GeO2(110) (P42/mnm)/CuGaS2(110) (I-42d) interface
functional: ML-r2SCAN+rVV10 with HSE06 band edges
band offset VBM(GeO2) − VBM(CuGaS2): -2.7 eV

Zr5Rh4Sc intermetallic (P4/mmm)
functional: ML-r²SCAN
shear elastic modulus: 36 GPa

Fe4Pd5Ag (P4/mmm), (111) surface
functional: ML-r²SCAN
surface energy per unit area: 1.7 J/m²

Ca8HfMn8Pb7F56 (P31)
functional: ML-r2SCAN+U
estimated bandgap energy: 3.5 eV